Properties predicted by machine learning

La7NdW4O24 (No. 65), La_W + W_La antisite pair, charge: 0 / ML-r2SCAN / close anti-site pair energy 3.26 eV
CaGa2As2 (No. 166), Ca_Ga + Ga_Ca antisite pair, charge: 0 / ML-r2SCAN / close anti-site pair energy 2.60 eV